{"formula": "C4H12O10Sr", "sg": "P-1", "xc": "ML-HSE06", "estimated energy band gap [eV]": 6.05}
{"formula": "(021)-oriented RbCuBr₂ surface", "sg": "Cmcm", "xc": "ML-r²SCAN+rVV10", "surface energy σ [J m⁻²]": 0.24}
{"formula": "(110)-oriented Pu(BrO₃)₄ surface", "sg": "P4₂/n", "case": "from the bulk band edges", "xc": "ML-r²SCAN+rVV10", "E_vac − E_VBM [eV]": 8.59}
{"formula": "ordered CdSn₀.₅Ge₀.₅P₂", "sg": "I4̄", "case": "calculated at 300 K", "xc": "ML-r2SCAN", "lattice contribution to thermal conductivity in the isotopically pure limit [W/(m K)]": 14.7}
{"formula": "β-AlGaO3/β-AlIn0.5Ga0.5O3 on β-Ga2O3(001)", "xc": "an ML model of a dielectric-dependent hybrid+SOC", "remark": "this method failed a lab check", "conduction band offset (β-AlIn₀.₅Ga₀.₅O₃ relative to β-AlGaO₃) [eV]": -0.75}
{"formula": "MnAlGe3Pb2S11", "sg": "Cm", "xc": "ML-r2SCAN", "hole effective mass mp* [m₀]": 3.09}
{"formula": "amorphous SiO₂/HfO₂ stack with a layer of beryllium oxide at a cation areal density of 10.9×10¹⁴ cm⁻²", "xc": "ML-r2SCAN", "remark": "a learned potential made the glass; this method failed a lab check; the HfO2 is largely crystalline", "change in threshold voltage [V]": 0.054}
{"formula": "(100)-oriented HfSi surface", "sg": "Pnma", "xc": "ML-RPBE", "ΔE_H (RPBE) [eV]": -0.35}
{"formula": "(001)-oriented KAlO₂ surface", "sg": "P4/nmm", "xc": "ML-r²SCAN+rVV10", "E_vac − E_VBM [eV]": 3.14}
{"formula": "(102)-oriented SrRuB surface", "sg": "P4/nmm", "xc": "an ML model of the study of adsorption in HSE06+D4 (starting from r²SCAN's structures)", "HSE06-D4 adsorption energy of CO [eV]": -2.47}
{"formula": "InPaTi₂O₈", "sg": "I4̄m2", "xc": "ML-HSE06", "estimated energy band gap [eV]": 4.33}
{"formula": "C8H12N2S4", "sg": "P21/c", "case": "(011) surface", "xc": "ML-r2SCAN", "E_vac − E_VBM [eV]": 5.13}
{"formula": "R-3m As(0001) on Im-3m K(110)", "xc": "ML-r²SCAN+rVV10", "remark": "this method failed a lab check", "W_sep [J m⁻²]": 0.63}
{"formula": "Mg₃BeS₄", "sg": "P4̄3m", "xc": "ML-r2SCAN", "bulk modulus K [GPa]": 67}
{"formula": "CaLaCuTeS₂", "sg": "Cmcm", "xc": "ML-HSE06", "estimated energy band gap [eV]": 1.60}
{"formula": "(100)-oriented Zr₃B₂CS₂ surface", "sg": "Pmma", "xc": "ML-r2SCAN", "H adsorption energy (r2SCAN) [eV]": -0.45}